rhombohedral ReFeLa<sub>2</sub>O<sub>6</sub> (R3, No. 146)
functional: ML-r2SCAN+U
bulk elastic modulus: 161 GPa

rhombohedral ScLiSe<sub>2</sub> (R-3m, No. 166)
functional: ML-r2SCAN meta-GGA
bulk elastic modulus: 48.1 GPa

glassy Te<sub>20</sub>Ti<sub>13.3</sub>O<sub>66.7</sub>
functional: ML-r2SCAN with HSE06's shift
remark: a learned potential made the glass; this method failed a lab check
estimated band gap energy by the Tauc method: 3.58 eV

LiTeSiN (Pnma), (111) surface, from the bulk band edges
functional: ML-r2SCAN meta-GGA
IP: 5.14 eV

Pd(111) on NiGe(011) (MnP structure)
functional: ML-r2SCAN+rVV10
remark: this method failed a lab check
ideal work of separation: 3.18 J/m^2

CsCuO(110) contacted by Ti<sub>5</sub>Si<sub>4</sub>(001)
functional: ML-r2SCAN+rVV10 with HSE06 band edges
remark: this method failed a lab check
φ<sub>Bn</sub>: 0.51 eV

hexagonal Ru (P6<sub>3</sub>/mmc, No. 194), Cr at infinite dilution
functional: ML-r2SCAN meta-GGA
solution energy relative to the elemental solute: 0.19 eV

NiZn2TeO6 (I4)
functional: ML-r2SCAN meta-GGA
estimated E<sub>gap</sub>: 1.42 eV